| crystal | functional | free energy of solute segregation to grain boundaries [eV] |
|---|---|---|
| molybdenum containing dissolved barium at 450 kelvin | ML-r2SCAN | -2.56 |
| aluminum containing dissolved ruthenium at 550 kelvin | ML-r2SCAN | -0.48 |
| nickel containing dissolved scandium at 550 kelvin | ML-r2SCAN | -0.95 |
| aluminum containing dissolved boron at 500 kelvin | ML-r2SCAN | -0.84 |
| copper containing dissolved arsenic at 650 kelvin | ML-r2SCAN | -0.60 |
| rhodium containing dissolved hydrogen at 850 kelvin | ML-r2SCAN | -0.36 |
| nickel containing dissolved antimony at 650 kelvin | ML-r2SCAN | -0.74 |
| palladium containing dissolved rhenium at 650 kelvin | ML-r2SCAN | -0.17 |
| platinum containing dissolved bismuth at 400 kelvin | ML-r2SCAN | -0.76 |
| rhodium containing dissolved lithium at 500 kelvin | ML-r2SCAN | -0.29 |
| copper containing dissolved tellurium at 500 kelvin | ML-r2SCAN | -0.96 |
| copper containing dissolved arsenic at 800 kelvin | ML-r2SCAN | -0.58 |
| H in Rh at 800 K | ML-r2SCAN | -0.37 |
| nickel containing dissolved nitrogen at 600 kelvin | ML-r2SCAN | -0.85 |
| K in Ru at 550 K | ML-r2SCAN | -1.74 |
| titanium containing dissolved molybdenum at 600 kelvin | ML-r2SCAN | -0.41 |